Estimates, from a fitted model

For each compound: ML-estimated enthalpy of formation [eV/atom]; ML-estimated bulk modulus [GPa]; ML-estimated Debye temperature [kelvins]; ML-estimated atomic volume Ω [Å³]
Cs2PdBr4, -1.44 10.6 110 41.8
PtSi2, -0.44 171 361 15.51
Zn3C9N8, 0.22 23.6 236 17.55
Nd3MnFeS7, -1.80 67 280 21.5
RbSeBr5, -0.73 11.2 122 33.4
Fe2Te3O12, -1.29 130 487 11.83
Lu3Pd4, -0.97 117 212 19.26
Rb6TlS4Cl, -1.26 18.3 155 34.8